Rough figures, taken from calculations and perturbed at random.

For reference, the approximate dielectric-dependent hybrid with spin–orbit coupling valence band step from β-In₀.₅Ga₁.₅O₃ to β-In₀.₂₅Ga₁.₇₅O₃ for β-In0.25Ga1.75O3/β-In0.5Ga1.5O3 on β-In0.25Ga1.75O3(010) (remark: this method failed a lab check: barrier for holes) is -0.04 eV.
Checked the approximate HSE06 with spin–orbit coupling valence band step from GaN to Al₀.₄₃₇₅Ga₀.₅₆₂₅N for the interface of Al₀.₄₃₇₅Ga₀.₅₆₂₅N with GaN (substrate: GaN(0001)) (remark: this method failed a lab check: barrier for holes) and got about -0.37 eV.
For reference, the approximate HSE06 with spin–orbit coupling valence band step from GaN to In₀.₀₆₂₅Al₀.₃₁₂₅Ga₀.₆₂₅N for the interface of In₀.₀₆₂₅Al₀.₃₁₂₅Ga₀.₆₂₅N with GaN (substrate: GaN(101̄0)) (remark: this method failed a lab check: barrier for holes) is -0.1 eV.
The approximate HSE06 with spin–orbit coupling result for the valence band step from InAs₀.₂₅Sb₀.₇₅ to In₀.₈₁₂₅Ga₀.₁₈₇₅Sb of In0.8125Ga0.1875Sb/InAs0.25Sb0.75 on InAs0.25Sb0.75(001) (remark: a layer has next to no gap) is about 0.10 eV.
What does approximate HSE06 with spin–orbit coupling give for the valence band step from In₀.₆₈₇₅Ga₀.₃₁₂₅As to AlAs₀.₄₃₇₅Sb₀.₅₆₂₅ of the interface of AlAs₀.₄₃₇₅Sb₀.₅₆₂₅ with In₀.₆₈₇₅Ga₀.₃₁₂₅As (substrate: InP(110))? about -0.39 eV.
For the valence band step from InP to GaAs₀.₃₁₂₅Sb₀.₆₈₇₅ of the interface of GaAs₀.₃₁₂₅Sb₀.₆₈₇₅ with InP (substrate: InP(110)), approximate HSE06 with spin–orbit coupling yields 0.89 eV.
